A fitted model's guesses for known or invented materials

ML-r²SCAN run on Ca4Nb6O19 [P63mc] finished: volume = 13.6 Å³/atom